This document contains no calculations or measurements, only machine-learned estimates of what each named method would give. Some random noise has been added.

Our ML-r2SCAN estimate of the relaxed film-substrate work of separation for Ag(111)/TaN(10-11) (ε-TaN structure) with H at 0.45 monolayer coverage between film and substrate (remark: not checked against measurements) is 0.86 J/m².
The ML-HSE06 data give the binding energy (separated minus paired, all defects neutral) for Mo at a site normally held by C and a vacant lattice site on neighbouring sites in diamond as 7.9 eV.
With exchange and correlation described by ML-HSE06, the neutral binding energy (referenced to the two isolated neutral defects, positive if pairing is favoured) for a pair of adjacent defects in 3C-SiC comprising the N_i defect and the Te_C substitutional defect is 1.59 eV.
ML-r2SCAN separation energy per unit area (after relaxation, impurity kept on the side that minimizes the energy) for the Sn(100)/Sc-ended ScB2(0001) (aluminium diboride structure) junction incorporating 4.5 atoms of Cl per square nanometre (remark: not checked against measurements): 0.6 J/m².
For TiO2-ended SrTiO3(001) (cubic perovskite structure) covered first with Mn at an areal density of 10.5 nm^-2 and then with Ni(001) (remark: this method failed a lab check: a work of adhesion's change between two substrates), the relaxed separation energy per unit area at the ML-r2SCAN+rVV10 level of theory is 3.1 J/m2.
The predicted interface segregation energy for the ZrGe2/SiGe(001) interface with substitutional Sb (remark: an idealized interface), using ML-r2SCAN, is -0.9 eV.
The ML-r2SCAN+rVV10 number for the relaxed separation work (lower of the values for leaving the impurity on the film or on the substrate) of B-ended aluminium diboride-type TiB2(0001) coated with Ag(111), with Cl at 0.14 monolayer coverage at the boundary (remark: this method has passed no lab check, and failed one on pairs that react) is about 1.91 J/m².
Note on an overlayer of Ca(001) on aluminium diboride-type ScB2(10-11) with H at a dose of 2.4e14 cm^-2 at the buried interface (remark: not checked against measurements): separation energy per unit area (after relaxation, impurity kept on the side that minimizes the energy) with ML-r2SCAN is 1.4 J/m².
When N occupying one Si site at the plane of contact between TiC (rock salt) and Si(111) (remark: an idealized interface) is treated with ML-r2SCAN, the dopant segregation energy (best interface site relative to the semiconductor interior, negative if the interface is preferred) is about -3.4 eV.
For the impurity-modified work of separation of Au(001) bonded to rutile-type GeO2(100) with B at a dose of 1.2e15 cm^-2 in between (remark: not checked against measurements), ML-r2SCAN yields 0.9 J/m2.
Based on ML-HSE06, the incremental binding energy (separate cluster and interstitial minus the combined complex, all neutral) for the complex formed when Pd at an interstitial site joins a single Ga4V defect in Si is estimated at 2.36 eV.
For a defect pair in Si with an interstitial B atom next to Y substituting for Si, we find the ML-HSE06 neutral-pair binding energy to be 4.03 eV.
We report the ML-r2SCAN interfacial dopant segregation energy for the Eu/SiGe(001) heterointerface hosting an extra Ag atom between lattice sites (remark: an idealized interface) as about -3.4 eV.
For Cr occupying one Ge site and Re substituting for Si on neighbouring sites in SiGe (F-43m), the pair stabilization energy (energy saved by combining two neutral defects into a neutral complex) at the ML-HSE06 level of theory is 1.6 eV.
Method: ML-r2SCAN; property: interface segregation energy (referenced to the dopant inside the semiconductor, negative if the best interface site attracts it); structure: the Zr interstitial at the interface between TaRh3 and Si(001) (remark: an idealized interface); value: -2.8 eV.
